A fitted model's guesses for materials that may not exist (not simulated directly)

76.8Al2O3-21.4SiO2-1.8P2O5 glass (mol%)
functional: ML-r2SCAN with HSE06's shift
remark: a learned potential made the glass; this method failed a lab check
estimated E_Tauc: 5.78 eV

amorphous Ga38In26Se36
functional: ML-r2SCAN with HSE06's shift
remark: a learned potential made the glass; this method failed a lab check
estimated E_Tauc: 0.64 eV